Estimates for ideal, clean interfaces

Fm-3m Cu(110) on Pm-3m HfRu(110) | ML-r2SCAN+rVV10 | work of interfacial separation 3.86 J m-2
NdCd(111)/ZrIr3(111) stack | ML-r2SCAN+rVV10 | work of interfacial separation 3.69 J m-2
CuInS2(101)/ZnCN2(110) stack | ML-r2SCAN+rVV10 | work of interfacial separation 0.94 J m-2
P4/mmm CoPt(001) on P-6m2 WC(10-10) | ML-r2SCAN+rVV10 | work of interfacial separation 4.92 J m-2
PdSi(111)/Ni(100) stack | ML-r2SCAN+rVV10 | work of interfacial separation 4.66 J m-2
Ba2ZnAs2(110)/LaCuOSe(100) stack | ML-r2SCAN+rVV10 | work of interfacial separation 0.75 J m-2
ZrN(100)/CaF2(110) stack | ML-r2SCAN+rVV10 (remark: this method failed a lab check: work of separation) | work of interfacial separation 0.93 J m-2
Pb(111) on MoSi2(101) (molybdenum disilicide structure) | ML-r2SCAN+rVV10 (remark: this method has passed no lab check, and failed one on pairs that react) | work of separation (WoS) 1.49 J m-2
MoP(10-10)/Ta4AlC3(0001) stack | ML-r2SCAN+rVV10 | work of interfacial separation 4.27 J m-2
WC(10-10)/Cu2SnTe3(010) stack | ML-r2SCAN+rVV10 | work of interfacial separation 1.34 J m-2
PdHg(111)/ZnTiO3(0001) stack | ML-r2SCAN+rVV10 (remark: this method failed a lab check: work of separation) | work of interfacial separation 0.97 J m-2
TaC(100)/TaB2(0001) stack | ML-r2SCAN+rVV10 | work of interfacial separation 3.96 J m-2